tetragonal Li2CaGeSe4 (I-42m), neutral selenium vacancy, Se-rich | ML-r²SCAN | defect formation enthalpy ΔHf 1.89 eV
Y3Al5O12 (P1) | ML-r²SCAN | mean linear CTE at room temperature 6.1 10⁻⁶/K
Y3Mn2Pd2Pt9 (Cmcm) | ML-r²SCAN | ΔHf -0.91 eV/atom
Mo2N (101)/SrZnF4 (001) contact | ML-r²SCAN+rVV10 with HSE06 band edges (remark: this method failed a lab check) | n-type Schottky barrier 1.47 eV